| Compound | Space group | Method | Electron effective mass [electron masses] |
|---|---|---|---|
| NaCu2VSe4 | Ama2, #40 | ML-r2SCAN | 3.9 |
| Cs3RbZn2Sn2 | Pm, #6 | ML-r2SCAN | 0.86 |
| CaMgCrO4F | C2/c | ML-r2SCAN+U | 5.9 |
| KCa2AcTe4 | P2/m, #10 | ML-r2SCAN+rVV10 | 0.45 |